# Output of a DFT surrogate for materials that may not exist (not first-principles results)

solid solution of barium in aluminum at a temperature of 800 K by ML-r²SCAN => free energy of segregation to grain boundaries -2.21 eV